Formula, Space group, Theory, Result
Se4Au3Bi8, "I-42m, no. 121", ML-r2SCAN, bulk modulus 53 GPa
LiSr2BiSe, "P1, no. 1", ML-r2SCAN, electronic permittivity by r2SCAN 7.2
Ag2AuSc2GaO6(21-30), "P-3m1, no. 164", ML-r2SCAN, adsorption energy of S by r2SCAN 0.5 eV
Mg3PtIr3Si2, P-62m, ML-r2SCAN, shear modulus 87 GPa